Surrogate-model predictions

compound & theory & remark & work of separation [J/m²] \\
\hline
Ta3Al2C (100)/Ba2ZrS4 (001) & ML-predicted r²SCAN+rVV10 & this method failed a lab check: work of separation & 1.8 \\
LaMg (110)/Fe2B (101) & ML-predicted r²SCAN+rVV10 & - & 2.78 \\
Pm-3m BaNbO3(111) on Pna21 ZnCl2(010) & ML-predicted r²SCAN+rVV10 & this method failed a lab check: work of separation & 1.72 \\
Sn (100)/GeSb2Te4 (0001) & ML-predicted r²SCAN+rVV10 & this method failed a lab check: work of separation & 0.39 \\
Co2AlSi2 (01-11)/BaO (100) & ML-predicted r²SCAN+rVV10 & this method failed a lab check: work of separation & 1.12 \\
DyH2 (111)/TiIr3 (110) & ML-predicted r²SCAN+rVV10 & - & 3.33 \\
AgCuS (001)/Li2Te (111) & ML-predicted r²SCAN+rVV10 & - & 0.58 \\
P63/mmc CuS(0001) on R-3m RbSmO2(0001) & ML-predicted r²SCAN+rVV10 & this method failed a lab check: work of separation & 0.82 \\
P63/mmc Lu(0001) on Fm-3m BaF2(110) & ML-predicted r²SCAN+rVV10 & this method failed a lab check: work of separation & 0.95 \\
Fm-3m Li3Sb(110) on Pbam Bi2Al4O9(100) & ML-predicted r²SCAN+rVV10 & - & 0.95 \\
I4/mmm Pt2Si(112) on P-62m TaN(10-11) & ML-predicted r²SCAN+rVV10 & - & 2.84 \\
GaAs (110)/TlInS2 (10-12) & ML-predicted r²SCAN+rVV10 & - & 0.66 \\
Nb (110)/Ni3B (001) & ML-predicted r²SCAN+rVV10 & - & 4.67 \\
YPt2 (100)/ScSe (100) & ML-predicted r²SCAN+rVV10 & - & 2.02 \\
Ga (010)/OsB2 (110) stack & ML-predicted r²SCAN+rVV10 & this method has passed no lab check, and failed one on pairs that react & 2.52 \\
Fd-3m ZrMo2(110) on Ibam Ti6Ge5(010) & ML-predicted r²SCAN+rVV10 & - & 4.65 \\
Cd (0001)/Ir2Si (001) & ML-predicted r²SCAN+rVV10 & - & 2.3 \\
CoGa (110)/CdAs2 (100) & ML-predicted r²SCAN+rVV10 & this method failed a lab check: work of separation & 1.54 \\
TaRu (111)/HfSi (001) & ML-predicted r²SCAN+rVV10 & - & 3.72 \\
SrMg (111)/Pa (101) & ML-predicted r²SCAN+rVV10 & - & 1.98 \\
Ba2BiSbO6 (01-12)/cubic CsPbBr3 (100) & ML-predicted r²SCAN+rVV10 & - & 0.97 \\
Im-3m W(110) on Pnma HfSi(001) & ML-predicted r²SCAN+rVV10 & - & 3.99 \\
Im-3m Fe(110) on Pca21 ZrO2(100) & ML-predicted r²SCAN+rVV10 & this method failed a lab check: work of separation & 1.88 \\
CoSn2 (110)/Pb (111) & ML-predicted r²SCAN+rVV10 & - & 1.42 \\